{"compound": "Ga0.5In0.35W0.15Ox glass", "method": "ML-r2SCAN+rVV10", "remark": "a learned potential made the glass", "Young's modulus [GPa]": 93}
{"compound": "LaAlZn3", "space_group": "No. 107", "method": "ML-DFT (r2SCAN)", "modulus of rigidity (G) [GPa]": 44.2}
{"compound": "TiNi contact on CdSe(000-1)", "method": "ML-DFT (r2SCAN)", "energy per unit interface area [J m⁻²]": -0.21}
{"compound": "Sr3Mg2Cu4", "space_group": "No. 156", "method": "ML-DFT (r2SCAN)", "room-temperature resistivity [micro-ohm cm]": 17.2}
{"compound": "trigonal Ag2F(10-10) contact on cubic Lu2O3(110)", "method": "ML-r2SCAN+rVV10 with HSE06 band edges", "remark": "this method failed a lab check", "n-SBH [eV]": 3.41}
{"compound": "(100) Li2CdSeO5 surface", "space_group": "No. 1", "system": "from the bulk band edges", "method": "ML-hybrid DFT (HSE06)", "ionisation energy [eV]": 7.87}
{"compound": "Si3P4", "space_group": "No. 215", "system": "Li interstitial, at the allowed chemical potentials that minimize its formation energy", "method": "ML-r2SCAN with HSE06 band edges", "remark": "further charges may be stable", "formation energy ΔE_f with the Fermi level at the center of the bandgap [eV]": 0.16}
{"compound": "C8H11N7O5", "space_group": "No. 2", "method": "ML-DFT (r2SCAN)", "electronic dielectric constant": 2.87}
{"compound": "amorphous Sb14Si19Te67", "method": "ML-hybrid DFT (HSE06)", "remark": "a learned potential made the glass", "estimated E_g excluding tail states [eV]": 1.53}
{"compound": "Se0.53Ag0.29As0.13S0.05 glass", "method": "ML-DFT (r2SCAN)", "remark": "a learned potential made the glass", "DC dielectric constant": 20.3}
{"compound": "Ba2CuSn2W2O9", "space_group": "No. 15", "method": "ML-DFT (r2SCAN)", "hole eff. mass [m0]": 2.34}
{"compound": "ZrNiGaSc", "space_group": "No. 99", "method": "ML-DFT (r2SCAN)", "intraband plasma frequency [eV]": 3.74}
{"compound": "La8As3PS4", "space_group": "No. 166", "method": "ML-r2SCAN+rVV10", "formation enthalpy [eV atom⁻¹]": -2.18}
{"compound": "Se0.83As0.11Ag0.06 glass", "method": "ML-r2SCAN+rVV10", "remark": "a learned potential made the glass", "gravimetric density [g/cc]": 4.64}
{"compound": "S0.34Se0.29Sb0.2As0.09Si0.08 glass", "method": "ML-hybrid DFT (HSE06)", "remark": "a learned potential made the glass", "estimated E_g excluding tail states [eV]": 2.41}
{"compound": "C5H6Cl2HgI2N2", "space_group": "No. 2", "method": "ML-r2SCAN+rVV10", "hole eff. mass [m0]": 3.4}
{"compound": "glassy Zr0.65La0.15Ta0.14Cu0.06", "method": "ML-DFT (r2SCAN)", "remark": "a learned potential made the glass", "formation energy per atom [eV atom⁻¹]": 0.16}
{"compound": "LaZn2B2", "space_group": "No. 139", "method": "ML-DFT (r2SCAN)", "room-temperature resistivity [micro-ohm cm]": 19.4}
{"compound": "Hf2Ga3 contact on ZnSe(110)", "method": "ML-DFT (r2SCAN)", "energy per unit interface area [J m⁻²]": 0.62}
{"compound": "amorphous In30Zr27Al27Sn16 oxide", "method": "ML-r2SCAN+rVV10", "remark": "a learned potential made the glass", "Young's modulus [GPa]": 128}
{"compound": "InP0.5625Sb0.4375/Zn0.3125Mg0.6875Se interface grown on InP(001)", "method": "ML-HSE06 with spin–orbit coupling", "remark": "this method failed a lab check", "VBM of InP0.5625Sb0.4375 relative to Zn0.3125Mg0.6875Se [eV]": 1.91}
{"compound": "TlScZr2Se6", "space_group": "No. 162", "method": "ML-hybrid DFT (HSE06)", "estimated band-gap energy [eV]": 1.34}
{"compound": "GaP/GaSb interface grown on AlAs0.1875Sb0.8125(110)", "method": "ML-HSE06 with spin–orbit coupling", "remark": "this method failed a lab check", "VBM of GaP relative to GaSb [eV]": -0.59}
{"compound": "ZnHfTa2O8", "space_group": "Cm", "method": "ML-r2SCAN+U", "remark": "without LO-TO splitting", "maximum zone-center phonon frequency (no LO-TO splitting) [cm^-1]": 874}